{"formula": "Zn0.25Mg0.75Se/Zn0.6875Cd0.3125S0.375Se0.625 on InP(001)", "xc": "ML-HSE06 + spin-orbit coupling", "remark": "this method failed a lab check", "Ec(second layer) - Ec(first layer) [eV]": -0.59}
{"formula": "AlCaEuO4", "sg": "No. 5", "case": "calcium diffusing interstitially, ion charge: 2, path: the easiest", "xc": "ML-HSE06 on a learned potential's paths", "migration barrier [eV]": 0.39}
{"formula": "W dissolved in Al at 400 K", "xc": "ML-r2SCAN", "free energy of grain boundary segregation [eV]": -0.37}
{"formula": "CuS4V3 (0001)", "sg": "No. 187", "xc": "ML-RPBE", "E_ads(N) from RPBE [eV]": 0.96}